the Zr₂TiGe₂(203) surface [P4/mbm] was studied in ML-RPBE, where its C adsorption energy (RPBE) equals 1.06 eV.